Approximate values: calculated results with some random noise added.

The approximate HSE06 functional places the binding energy of the complex (> 0 is attractive) for As_Si[−] + P_Si[+] → (As_Si–P_Si)[0] for As_Si–P_Si in quartz (SiO2) (#154) (remark: the host may rearrange around As_Si–P_Si(0)) at 2.0 eV.
The approximate PBE0 value of the binding energy of the complex (> 0 is attractive) for Al_Si[+] + Sn_Si[0] → (Al_Si–Sn_Si)[+] for Al_Si–Sn_Si in low quartz (SiO2) is about -0.14 eV.
The approximate HSE06 result for the binding energy of the complex (> 0 is attractive) for Au_Si[0] + N_Si[+] → (Au_Si–N_Si)[+] of Au on Si's site next to N on Si's site in diamond cubic Si (Fd-3m) is about 1.7 eV.
For N_Si–Te_Si in c-Si, the binding energy of the complex (> 0 is attractive) for N_Si[0] + Te_Si[+] → (N_Si–Te_Si)[+] expected from approximate r2SCAN is 2.4 eV.
What does approximate HSE06 give for the binding energy of the complex (> 0 is attractive) for n-type limit, E_F = E_c of Ti on Zr's site next to interstitial F in monoclinic ZrO2 (P21/c) (remark: Ti_Zr–F_i can rearrange into a lower defect; F_i can rearrange into a lower defect)? about -0.02 eV.
Approximate HSE06 binding energy of the complex (> 0 is attractive) for C_N[+] + C_N[+] → (C_N–C_N)[2+] for C_N–C_N in w-AlN: 1.8 eV.
